Values estimated by a neural network for possibly hypothetical materials (not simulated directly)

With ML-DFT (PBEsol), we obtain for CaOsSi (space group P4/nmm) a shear elastic modulus of 45.1 GPa.